Estimated by a model fitted to DFT

formula  functional  remark  work of separation [J/m²]
InAs(110) grown on LaCrO3(100)  ML-predicted r2SCAN+rVV10  -  1.01
orthorhombic BaAg$_2$(112)/α2-Ti$_3$Al(10$\bar{1}$0)  ML-predicted r2SCAN+rVV10  -  2.04
orthorhombic CuTe(001)/tetragonal HfH$_2$(101)  ML-predicted r2SCAN+rVV10  -  0.91
rhombohedral Ni$_3$C(01$\bar{1}$2)/fcc Pd(111)  ML-predicted r2SCAN+rVV10  -  3.95
tetragonal Hf$_2$Ge(112)/γ-AgI(111)B  ML-predicted r2SCAN+rVV10  this method failed a lab check: work of separation  1.21
Al$_3$Sc(111)/Y-terminated YB$_2$(11$\bar{2}$1) (aluminium diboride type)  ML-predicted r2SCAN+rVV10  this method has passed no lab check, and failed one on pairs that react  1.77
tetragonal TaTe$_4$(110)/β-Mn-type Mo$_3$Al$_2$C(110)  ML-predicted r2SCAN+rVV10  -  1.7
B20 PdGa(100)/cubic PbS(100)  ML-predicted r2SCAN+rVV10  this method failed a lab check: work of separation  0.9